This document contains no calculations or measurements, only machine-learned estimates of what each named method would give. Some random noise has been added.

Estimated work of separation for the Pd(001)/rock salt-structured MgO(110) interface after the addition of Cr at a coverage of 0.70 ML (remark: this method failed a lab check: a work of adhesion's change between two substrates) (ML-r2SCAN+rVV10): about 2.98 J/m^2.
Using ML-r2SCAN meta-GGA, we find that the relaxed work of separation for the Mo(110)/N-terminated ε-Fe2N-structured Ta2N(11-21) interface with 13.7 atoms/nm² of H (remark: not checked against measurements) is 1.98 J/m^2.
Within ML-r2SCAN+rVV10, the impurity-modified work of separation for Cr(110) on MnP-structured NiGe(210) with 8.0e14 Si atoms per square centimetre between them (remark: this method has passed no lab check, and failed one on pairs that react) comes to 2.52 J/m^2.
The work of separation (relaxed separated slabs minus the joined interface, per unit area, with the impurity on its preferred side) that ML-r2SCAN+rVV10 assigns to Ag(111) deposited over S at an areal density of 6.9 nm^-2 on Ta-terminated aluminium diboride-structured TaB2(0001) (remark: this method has passed no lab check, and failed one on pairs that react) is 1.4 J/m^2.
